Estimates, from a fitted model

For each compound: ML-estimated thermal conductivity [W/(m K)]; ML-estimated mean atomic volume [Å³ per atom]; ML-estimated energy of formation [eV/atom]; ML-estimated hardness [GPa]; ML-estimated Debye temperature [K]
Mg2Ge0.15Si0.85 = 4.3 21 -0.25 5.3 560
Mg2Ge0.29Si0.71 = 4.0 21 -0.28 5.4 540
Sr0.0024Ca2.88Mn0.0276Al2Fe0.09Ge3O12 = 5.4 11.0 -2.87 12 660
PrFeSi3 = 15 16.7 -0.58 5.9 450
Ta4NaN7 = 7.2 11.5 -1.08 16 420
Sc0.75B0.25F3 (No. 221) = 5.8 14.8 -3.98 3.4 450
Ag3KO2 = 1.0 19.2 -0.54 1.4 170
NiS1.26O0.74 = 5.5 14.0 -0.70 6.8 400
FePrN3 = 6.7 12.2 -0.70 8.0 430
Sn0.2Sb0.8 = 14 30 -0.03 0.9 190
Al2HfS5 = 2.1 19.9 -1.53 3.5 350
Mg0.5Cd0.5AgSb = 2.7 23 -0.18 1.9 190
MgHf3CaSi2O12 = 2.5 11.9 -3.54 11 500
Si2Ni3Te6 (No. 163) = 4.5 23 -0.27 2.9 180
Zr0.8Ga0.2O1.926 = 3.2 11.3 -3.49 13 550
BiNi3IO4 = 2.6 15.2 -1.08 4.5 250
Ag2I3K = 0.19 36 -0.76 0.36 100
NiNbSi = 11 13.5 -0.71 11 480
CaTiTe3 = 0.67 29 -1.16 1.7 190
NiHf6As2 (No. 189) = 13 18.8 -0.78 9 290
SnSe0.4S0.6 = 1.1 25 -0.50 0.65 210
K3Cd9Bi7 = 9 31 -0.19 0.68 110
Cd8Sn3Si (Fm-3m) = 21 25 0.00 1.9 180
BeAl1.97Cr0.03O4 = 27 8.2 -3.41 18 1000